Machine-learning estimates, not calculations

P63/m Nb3Te4(10-10) on Pnma Pd3B(001) by estimated r2SCAN+rVV10 → work of separation 1.7 J m-2
Ni₃N(0001) (P6₃22) on top of HfB₁₂(111) (Fm3̄m) by estimated r2SCAN+rVV10 → work of separation 5.5 J m-2
Cu₃Al(001) (Pmmn) on top of NbAs(001) (I4₁md) by estimated r2SCAN+rVV10 → work of separation 3.8 J m-2
Cmm2 V2MoO8(010) on P-6m2 GaSe(0001) by estimated r2SCAN+rVV10 → work of separation 0.2 J m-2